Estimated by a model fitted to DFT

TaO2 (100)/Cu2SnTe3 (101) stack / ML-predicted r2SCAN+rVV10 / work of separation: 0.4 J m-2
IrGe (001)/W2B (101) stack / ML-predicted r2SCAN+rVV10 / work of separation: 4.3 J m-2
SrRuO3 (100)/Rh (110) stack / ML-predicted r2SCAN+rVV10 / work of separation: 2.5 J m-2
Fd-3m Si(111) on Fm-3m RbF(100) / ML-predicted r2SCAN+rVV10 / work of separation: 0.6 J m-2
MoN (10-10)/YbSi2 (11-21) stack / ML-predicted r2SCAN+rVV10 / work of separation: 2.6 J m-2
Y2C (0001)/SrO (100) stack / ML-predicted r2SCAN+rVV10 (remark: this method failed a lab check: work of separation) / work of separation: 0.5 J m-2
OsAs2 (101)/TcP3 (100) stack / ML-predicted r2SCAN+rVV10 / work of separation: 2.3 J m-2
Nb2B3 (010)/LiPd (0001) stack / ML-predicted r2SCAN+rVV10 / work of separation: 3.9 J m-2